Within ML-r²SCAN, LiV2CS2 (P-3m1) is found to have an intraband plasma frequency of 2.3 eV.
Within ML-r²SCAN, Y4MnFe25SbSe14 (Immm) is found to have an intraband plasma frequency of 1.5 eV.
Ho3Os (#62) was studied in ML-r²SCAN, where its intraband plasma frequency equals 2.0 eV.
Within ML-r²SCAN, Pd2AuGe (#123) is found to have an intraband plasma frequency of 5.6 eV.
YNb3C3 (#160) was studied in ML-r²SCAN, where its intraband plasma frequency equals 2.3 eV.
SrIn5PdAu (#187) was studied in ML-r²SCAN, where its intraband plasma frequency equals 5.1 eV.
YMnCoB2 (#85) was studied in ML-r²SCAN, where its intraband plasma frequency equals 2.7 eV.
Within ML-r²SCAN, Y3Hf3Ir2Au (P-62m) is found to have an intraband plasma frequency of 2.8 eV.
Mn2Nb4Ir3Rh3 (#123) was studied in ML-r²SCAN, where its intraband plasma frequency equals 4.1 eV.
Ba2NiGe2 (#12) was studied in ML-r²SCAN, where its intraband plasma frequency equals 2.3 eV.
Within ML-r²SCAN, Ca3Sc7Pt9 (#160) is found to have an intraband plasma frequency of 3.0 eV.
Within ML-r²SCAN, Ta4Si2C3 (#25) is found to have an intraband plasma frequency of 3.4 eV.
LiPdSb2 (Fm-3m) was studied in ML-r²SCAN, where its intraband plasma frequency equals 6.3 eV.
Within ML-r²SCAN, Ba6In6Pd10Au (P-42m) is found to have an intraband plasma frequency of 3.2 eV.
Sr8Ca2Ti8Ga (#1) was studied in ML-r²SCAN, where its intraband plasma frequency equals 1.1 eV.
Within ML-r²SCAN, BiY6Se3Te2 (#12) is found to have an intraband plasma frequency of 3.3 eV.